Estimated by a model fitted to DFT

When Si(110)/Xe(110) is calculated with estimated r2SCAN+rVV10, the work of interfacial separation is 0.17 J/m2.

We ran estimated r2SCAN+rVV10 on BaZnF4(010)/BaWO4(001) and found that its work of interfacial separation is 0.56 J/m2.

When ZrSi2(010)/B6O(10-11) is calculated with estimated r2SCAN+rVV10 (remark: this method failed a lab check: work of separation), the work of interfacial separation is 3.52 J/m2.

When CoGa(110)/InP(100) is calculated with estimated r2SCAN+rVV10 (remark: this method failed a lab check: work of separation), the work of interfacial separation is 2.15 J/m2.

When Al3Sc(111) on top of GeO2(101) (rutile type) is calculated with estimated r2SCAN+rVV10 (remark: this method failed a lab check: a work of adhesion's change between two substrates), the work of separation (WoS) is 3.14 J/m2.

When NbP(101)/SrY2O4(001) is calculated with estimated r2SCAN+rVV10 (remark: this method failed a lab check: work of separation), the work of interfacial separation is 1.4 J/m2.

We ran estimated r2SCAN+rVV10 on Pm-3m TmIn3(111) on Cmc21 K2S3(110) (remark: this method failed a lab check: work of separation) and found that its work of interfacial separation is 0.62 J/m2.

When Hf5Te4(110)/BiO2(100) is calculated with estimated r2SCAN+rVV10 (remark: this method failed a lab check: work of separation), the work of interfacial separation is 1.5 J/m2.

We ran estimated r2SCAN+rVV10 on Fd-3m LaRh2(100) on P63/mmc Hf(0001) and found that its work of interfacial separation is 4.14 J/m2.

We ran estimated r2SCAN+rVV10 on Fm-3m Ca(111) on Pm-3m ZrRu(110) and found that its work of interfacial separation is 2.2 J/m2.

We ran estimated r2SCAN+rVV10 on PtTe2(0001)/Cu3Sn(100) and found that its work of interfacial separation is 0.9 J/m2.

When Cr3Si(110)/monoclinic MoO2(10-1) is calculated with estimated r2SCAN+rVV10, the work of interfacial separation is 3.31 J/m2.

We ran estimated r2SCAN+rVV10 on ScAl3(100)/YSi(111) and found that its work of interfacial separation is 2.06 J/m2.

When YbSi2(11-20)/SrO2(001) is calculated with estimated r2SCAN+rVV10 (remark: this method failed a lab check: work of separation), the work of interfacial separation is 1.55 J/m2.

We ran estimated r2SCAN+rVV10 on Hf(0001)/Y6WO12(11-20) (remark: this method failed a lab check: work of separation) and found that its work of interfacial separation is 1.84 J/m2.

When BP(100)/ZnSb2O6(100) is calculated with estimated r2SCAN+rVV10, the work of interfacial separation is 3.5 J/m2.

When TiIr3(111)/cubic PbTiO3(100) is calculated with estimated r2SCAN+rVV10 (remark: this method failed a lab check: work of separation), the work of interfacial separation is 1.91 J/m2.

When Pt3Te4(0001)/PdGa(100) is calculated with estimated r2SCAN+rVV10, the work of interfacial separation is 1.07 J/m2.

We ran estimated r2SCAN+rVV10 on P63/mmc Ru(10-10) on P42/mnm MgH2(110) (remark: this method failed a lab check: work of separation) and found that its work of interfacial separation is 2.7 J/m2.

We ran estimated r2SCAN+rVV10 on Cu6Sn5(100)/MoC(10-11) and found that its work of interfacial separation is 2.68 J/m2.

We ran estimated r2SCAN+rVV10 on Mg2NF(001)/TlBiS2(0001) and found that its work of interfacial separation is 0.28 J/m2.

We ran estimated r2SCAN+rVV10 on TiO(001)/cubic GaN(110) (remark: this method failed a lab check: work of separation) and found that its work of interfacial separation is 2.83 J/m2.

We ran estimated r2SCAN+rVV10 on P63/mmc Tl(0001) on Fm-3m Rh(100) and found that its work of interfacial separation is 2.83 J/m2.

We ran estimated r2SCAN+rVV10 on NdCd(100)/Hf2Si(211) and found that its work of interfacial separation is 2.63 J/m2.

We ran estimated r2SCAN+rVV10 on K(110) on top of B-terminated aluminium diboride-type AlB2(0001) (remark: this method has passed no lab check, and failed one on pairs that react) and found that its work of separation (WoS) is 1.51 J/m2.

We ran estimated r2SCAN+rVV10 on P63/mmc Nb2GaC(0001) on Fd-3m HfW2(111) and found that its work of interfacial separation is 6.4 J/m2.

We ran estimated r2SCAN+rVV10 on Mg2Sn(111)/CaGa4O7(100) and found that its work of interfacial separation is 1.62 J/m2.

We ran estimated r2SCAN+rVV10 on Cu3TaTe4(100)/BaZnO2(10-12) and found that its work of interfacial separation is 0.9 J/m2.

When Ta2B(001)/Cu2ZnGeSe4(001) is calculated with estimated r2SCAN+rVV10 (remark: this method failed a lab check: work of separation), the work of interfacial separation is 2.56 J/m2.

We ran estimated r2SCAN+rVV10 on Pnma SrSnO3(010) on Pbam PbZrO3(001) and found that its work of interfacial separation is 2.66 J/m2.

We ran estimated r2SCAN+rVV10 on Cu(001) on top of rock salt-type HfC(001) (remark: this method has passed no lab check, and failed one on pairs that react) and found that its work of separation (WoS) is 2.49 J/m2.

When Al(001) on top of fluorite-type BaF2(110) is calculated with estimated r2SCAN+rVV10 (remark: this method failed a lab check: a work of adhesion's change between two substrates), the work of separation (WoS) is 0.45 J/m2.